compound & space group & method & result \\
\hline
CsGdMnSe3 & Cmcm & ML-r²SCAN+rVV10 & predicted electronic band gap 2.04 eV \\
N dissolved in W at 650 K & - & ML-r2SCAN & free energy of grain boundary segregation -2.83 eV \\